Predictions of a model fitted to DFT for materials that may not exist:

Formula & Symmetry & Theory & Plasma frequency [eV] \\
\hline
HfTi$_2$Ta & P4/mmm, #123 & ML-r2SCAN & 3.75 \\
Ir2CuB & Cmcm & ML-r2SCAN & 5.04 \\
Sc$_3$Rh$_2$Si$_4$ & C2/m, #12 & ML-r2SCAN & 2.93 \\
ZnCoGa$_2$ & P2$_1$/c, #14 & ML-r2SCAN & 1.72 \\